Estimates, from a fitted model

MgSiNb₀.₁N₁.₉Yb₀.₀₂O₀.₀₃ has an ML-estimated thermal conductivity of 20 W m⁻¹ K⁻¹ at room temperature.
# room-temperature ML-estimated energy gap for Cu0.95V0.05F2
value = '4.15 eV'
The ML-estimated formation enthalpy of Ca₂.₉₇Ba₀.₀₃Si₂O₇ is -3.40 eV/atom.
<!-- GeCr₂S₄ ML-estimated bandgap: 1.0 electronvolts -->